Estimated by a model fitted to DFT

We ran ML-r2SCAN+rVV10 on orthorhombic V2B3(010) on top of cubic Fe(110) and found that its work per unit area to separate the interface into two free surfaces is 5.06 J m-2. When hexagonal Ti(10-10) on top of monoclinic SrAl4O7(110) is calculated with ML-r2SCAN+rVV10 (remark: this method failed a lab check: work of separation), the work per unit area to separate the interface into two free surfaces is 2.39 J m-2.